Values estimated by a neural network.

When Ti/Fe site exchange in SnTiFeO6 (Cm) (charge: 0) is calculated with ML-r2SCAN, the defect formation energy E_form of a closely spaced antisite pair is -0.27 eV.